| Compound | Functional | Remark | Young's modulus [GPa] |
|---|---|---|---|
| amorphous Al52La44N4 oxide | ML-r2SCAN+rVV10 | a learned potential made the glass | 97 |
| a-Fe-La-Co (20 at.% La and 10 at.% Co, balance Fe) | ML-r2SCAN meta-GGA | a learned potential made the glass; the modulus is about 15% above a fully relaxed glass's | 73 |
| melt-quenched amorphous Si-N-C (41 at.% N and 11 at.% C, balance Si, density 2.552 g/cm³) | ML-r2SCAN+rVV10 | a learned potential made the glass | 201 |
| amorphous Si65Bi35 oxynitride with 23% N | ML-r2SCAN+rVV10 | a learned potential made the glass | 78 |